According to ML-DFT-r2SCAN, monoclinic As$_{3}$Ru$_{2}$Au$_{3}$N$_{8}$ in C2, No. 5 has a modulus of elasticity in shear of 65 GPa. At the ML-r²SCAN+rVV10 level, a-Ga$_{0.88}$Sn$_{0.08}$Zn$_{0.04}$O$_{1.52}$ (remark: a learned potential made the glass) shows a modulus of elasticity of 121 GPa. According to ML-DFT-r2SCAN, monoclinic W$_{3}$GaAl$_{3}$Ge$_{2}$ (tungsten gallium aluminum germanide) in C2, No. 5 has a modulus of elasticity in shear of 121 GPa. According to ML-DD-RSH-CAM, Li replacing Zn in tetragonal CuZn$_{2}$AlS$_{4}$ (copper zinc aluminum sulfide) in I-42m, No. 121 (remark: further charges may be stable) has a (0/−1) defect level above the top of the valence band of 1.14 eV. At the ML-DFT-r2SCAN level, a-Si$_{0.53}$La$_{0.31}$Al$_{0.16}$O$_{1.765}$ (remark: a learned potential made the glass) shows an estimated electronic band gap taking tail states into account of 4.48 eV. According to ML-DFT-r2SCAN, crystalline MoAlC$_{2}$/a-HfSiO$_{4}$ (remark: a learned potential made the glass; this method failed a lab check) has an effective work function (EWF) of 4.07 eV. At the ML-HSE06+SOC level, the interface of AlAsP (P content 25%) with GaAsP (P content 6.25%), strained to In$_{0.5}$Ga$_{0.5}$As (001) (remark: this method failed a lab check) shows a barrier height for electrons going from AlAs$_{0.75}$P$_{0.25}$ to GaAs$_{0.9375}$P$_{0.0625}$ of -0.18 eV. According to ML-r²SCAN+rVV10, single-layer antimonene on an AuIn$_{2}$ (111) electrode has a work of separation without relaxation of 0.55 J/m². At the ML-DFT-r2SCAN level, a-Ta$_{0.97}$Sn$_{0.03}$O$_{2.48}$ (remark: a learned potential made the glass) shows a static relative permittivity ε$_{r}$ of 19.1. According to ML-DFT-r2SCAN, the (10-12) face of trigonal Er$_{2}$O$_{2}$(CN$_{2}$) in P-3m1, No. 164 (from the bulk band edges) (remark: 4f levels left out) has a VBM depth below vacuum of 5.93 eV. At the ML-r²SCAN+rVV10 level, a hexagonal V$_{2}$AlC (0001)/hexagonal WN (10-12) stack (remark: this method failed a lab check) shows an ideal work of separation (W$_{sep}$) of 5.53 J/m². At the ML-HSE06+SOC level, the interface of In$_{0.1875}$Al$_{0.125}$Ga$_{0.6875}$As with AlGaAs (Al content 68.75%), strained to GaAs (001) (remark: this method failed a lab check) shows a barrier height for holes going from In$_{0.1875}$Al$_{0.125}$Ga$_{0.6875}$As to Al$_{0.6875}$Ga$_{0.3125}$As of 0.40 eV. According to ML-r²SCAN+U, triclinic CoTiSeO$_{6}$ in P1, No. 1 (at a temperature of 300 K) has an isotopically pure lattice thermal conductivity of 5.9 W/m·K. According to ML-DFT-r2SCAN, amorphous Ge23Sb77 (remark: a learned potential made the glass) has a static relative permittivity ε$_{r}$ of 32.6. According to ML-r²SCAN+rVV10, the (011) face of orthorhombic Cs$_{3}$In$_{2}$Br$_{9}$ (cesium indium bromide) in P2$_{1}$2$_{1}$2$_{1}$, No. 19 (from the bulk band edges) has a VBM depth below vacuum of 6.67 eV. At the ML-r²SCAN+rVV10 with HSE06 band edges level, the Pt (001)/MgTiO$_{3}$ (0001) interface shows an electron Schottky barrier of 2.84 eV.